Surrogate-model predictions

formula  symmetry  case  method  remark  result
bixbyite In2O3  -  Mo–Re complex (Mo_{In}–Re_{In})  surrogate HSE06  shallow levels aren't counted  (2+/3+) charge transition level above the VBM 1.98 eV
wurtzite GaN  P63mc  Be–Li complex (Be_{i}–Li_{i})  estimated HSE06  shallow levels aren't counted  (1+/3+) charge transition level above the VBM 2.88 eV
molybdenite (MoS2)  P63/mmc  Nb–Y complex (Nb_{Mo}–Y_{Mo})  ML-estimated HSE06  shallow levels aren't counted  (2-/1-) charge transition level above the VBM 0.41 eV
c-Si  -  Bi–Cr complex (Bi_{Si}–Cr_{i})  ML-estimated HSE06  shallow levels aren't counted  (1+/2+) charge transition level above the VBM 0.53 eV
ZnTe  F-43m  K on Zn's site next to Ti on Zn's site  ML-predicted HSE06  shallow levels aren't counted  (1-/0) charge transition level above the VBM 1.15 eV
monoclinic HfO2  -  C–Re complex (C_{O}–Re_{Hf})  surrogate HSE06  shallow levels aren't counted  (0/1+) charge transition level above the VBM 2.97 eV
α-quartz SiO2  -  Sc–vacancy complex (Sc_{Si}–V_{Si})  surrogate HSE06  shallow levels aren't counted  (3-/2-) charge transition level above the VBM 6.02 eV
4H-SiC  -  Cl–Be complex (Cl_{C}–Be_{i})  ML-predicted HSE06  shallow levels aren't counted  (2+/3+) charge transition level above the VBM 1.59 eV
wurtzite AlN  P63mc  S–C complex (S_{N}–C_{i})  surrogate HSE06  shallow levels aren't counted  (1-/0) charge transition level above the VBM 3.19 eV
θ-Al2O3  C2/m  As on O's site next to interstitial Ni  ML-HSE06  shallow levels aren't counted  (2+/3+) charge transition level above the VBM 1.24 eV
hexagonal La2O3  P-3m1  P–O complex (P_{La}–O_{i})  ML-predicted HSE06  shallow levels aren't counted  (4-/2-) charge transition level above the VBM 4.66 eV
zincblende InP  -  Ga–N complex (Ga_{P}–N_{P})  ML-predicted HSE06  shallow levels aren't counted  (1-/0) charge transition level above the VBM 0.89 eV